ML-r2SCAN predicts that a dilute Hf solute in Rh (Fm-3m) has a solution energy relative to the elemental solute of -2.6 eV.